## Zr$_2$Pd on a 4H-SiC(0001) substrate
ML-r2SCAN with HSE06 band edges results
remark: this method failed a lab check
barrier height Φ$_{Bn}$: 1.1 eV

## a-Ta$_{0.68}$Ti$_{0.32}$O$_{2.34}$
ML-r²SCAN results
remark: a learned potential made the glass
ε(0): 22